These calculated values have been blurred a little, so none is exact

compound, system, method, remark, (2-/1-) defect level above the top of the valence band [eV]
InP, Si–vacancy complex (Si_{In}–V_{In}), approximate HSE06 hybrid DFT, Si_In–v_In can rearrange into a lower defect, 1.05